Properties predicted by machine learning

Formula; Theory; Remark; Ec(second layer) - Ec(first layer) [eV]
β-(AlxGa1−x)2O3 (x = 0.75)/β-(InxGa1−x)2O3 (x = 0.125) heterojunction on a (−201) β-In0.5Ga1.5O3 substrate; an ML model of a dielectric-dependent hybrid + spin-orbit coupling; this method failed a lab check; -1.11
KxAg1−xTaO3 (x = 0.5)/KNbO3 heterojunction on a (001) NdScO3 substrate; an ML model of a dielectric-dependent hybrid + spin-orbit coupling; this method failed a lab check; -0.73
LaAlxY1−xO3 (x = 0.25)/SrZrO3 heterojunction on a (001) BiInO3 substrate; an ML model of a dielectric-dependent hybrid + spin-orbit coupling; this method failed a lab check; -1.32
β-Al0.25In0.25Ga1.5O3/β-Al1.5In0.25Ga0.25O3 heterojunction on a (001) β-Al0.25Ga1.75O3 substrate; an ML model of a dielectric-dependent hybrid + spin-orbit coupling; this method failed a lab check; 0.87
BaTiO3/NaTa0.5Nb0.5O3 on SrTiO3(001); an ML model of a dielectric-dependent hybrid + spin-orbit coupling; this method failed a lab check; 0.12
BaHfxSn1−xO3 (x = 0.75)/SrHfxSn1−xO3 (x = 0.25) heterojunction on a (001) SrTiO3 substrate; an ML model of a dielectric-dependent hybrid + spin-orbit coupling; this method failed a lab check; -0.79
LaAlxSc1−xO3 (x = 0.75)/CaHfO3 heterojunction on a (001) LaGaO3 substrate; an ML model of a dielectric-dependent hybrid + spin-orbit coupling; this method failed a lab check; 0.32
LaScO3/BaxPb1−xHfO3 (x = 0.5) heterojunction on a (001) SrTiO3 substrate; an ML model of a dielectric-dependent hybrid + spin-orbit coupling; this method failed a lab check; -1.95
BiScO3/PbTiO3 on NdGaO3(001); an ML model of a dielectric-dependent hybrid + spin-orbit coupling; this method failed a lab check; -1.01
BaHfxTi1−xO3 (x = 0.75)/BaSnO3 heterojunction on a (001) PrScO3 substrate; an ML model of a dielectric-dependent hybrid + spin-orbit coupling; this method failed a lab check; -1.38
BaxSr1−xHfO3 (x = 0.5)/SrSnO3 heterojunction on a (001) K0.5Ag0.5NbO3 substrate; an ML model of a dielectric-dependent hybrid + spin-orbit coupling; this method failed a lab check; -1.72
LaxBi1−xAlO3 (x = 0.5)/CaHfxTi1−xO3 (x = 0.5) heterojunction on a (001) SrHf0.5Sn0.5O3 substrate; an ML model of a dielectric-dependent hybrid + spin-orbit coupling; this method failed a lab check; 0.28
PbTiO3/AgSbO3 heterojunction on a (001) KTaO3 substrate; an ML model of a dielectric-dependent hybrid + spin-orbit coupling; this method failed a lab check; -1.97
Ba0.5Sr0.5Ti0.5Ge0.5O3/YxBi1−xGaO3 (x = 0.5) heterojunction on a (001) AgNbO3 substrate; an ML model of a dielectric-dependent hybrid + spin-orbit coupling; this method failed a lab check; 0.55
KTaO3/La0.5Bi0.5Al0.25Sc0.75O3 on Ba0.5Sr0.5TiO3(001); an ML model of a dielectric-dependent hybrid + spin-orbit coupling; this method failed a lab check; 0.97
β-Al1.5In0.25Ga0.25O3/β-Al0.5In0.25Ga1.25O3 heterojunction on a (−201) β-Al1.25Ga0.75O3 substrate; an ML model of a dielectric-dependent hybrid + spin-orbit coupling; this method failed a lab check; -0.74
SrSnxTi1−xO3 (x = 0.25)/LaxBi1−xScO3 (x = 0.5) heterojunction on a (001) SrTiO3 substrate; an ML model of a dielectric-dependent hybrid + spin-orbit coupling; this method failed a lab check; 0.89
β-Al0.5In0.25Ga1.25O3/β-AlInxGa1−xO3 (x = 0.5) heterojunction on a (−201) β-Al1.5Ga0.5O3 substrate; an ML model of a dielectric-dependent hybrid + spin-orbit coupling; this method failed a lab check; -0.05
SrZrxGe1−xO3 (x = 0.25)/SrxPb1−xTiO3 (x = 0.5) heterojunction on a (001) YGaO3 substrate; an ML model of a dielectric-dependent hybrid + spin-orbit coupling; this method failed a lab check; -1.14
NaNbO3/LaAlO3 on SrTiO3(001); an ML model of a dielectric-dependent hybrid + spin-orbit coupling; this method failed a lab check; 2.07
SrZrxTi1−xO3 (x = 0.5)/PbTiO3 heterojunction on a (001) KTa0.5Nb0.5O3 substrate; an ML model of a dielectric-dependent hybrid + spin-orbit coupling; this method failed a lab check; -0.91
SrxPb1−xTiO3 (x = 0.5)/NaNbxSb1−xO3 (x = 0.75) heterojunction on a (001) Sr0.5Pb0.5Zr0.25Ti0.75O3 substrate; an ML model of a dielectric-dependent hybrid + spin-orbit coupling; this method failed a lab check; -0.25
KTaxNb1−xO3 (x = 0.5)/NaSbO3 heterojunction on a (001) LaScO3 substrate; an ML model of a dielectric-dependent hybrid + spin-orbit coupling; this method failed a lab check; -1.01
LaYO3/Ba0.5Sr0.5HfO3 on LaYO3(001); an ML model of a dielectric-dependent hybrid + spin-orbit coupling; this method failed a lab check; -1.30